# ML estimates for possibly hypothetical materials (not simulated directly)

Calculations on amorphous 73.5HfO<sub>2</sub>·15.7Ta<sub>2</sub>O<sub>5</sub>·4.8Sc<sub>2</sub>O<sub>3</sub>·6TiO<sub>2</sub> with ML-r2SCAN with HSE06's shift (remark: a learned potential made the glass; this method failed a lab check) yield a predicted Tauc-plot optical bandgap of 4.69 eV.
Calculations on amorphous Si42Mg22B20Al16 oxide with ML-r2SCAN with HSE06's shift (remark: a learned potential made the glass; this method failed a lab check) yield a predicted Tauc-plot optical bandgap of 6.55 eV.